Output of a DFT surrogate for possibly hypothetical materials (not first-principles results).

Compound	Space group	Method	Modulus of elasticity in shear [GPa]
C6H18N2O10Te2V2	No. 14	ML-r2SCAN+U+rVV10	13.4
Y3ScZn8	No. 160	ML-r2SCAN meta-GGA	44.2
Na4Mg4Pb3	C2/m	ML-r2SCAN meta-GGA	16.4
Rh2PtAl3	No. 8	ML-r2SCAN meta-GGA	78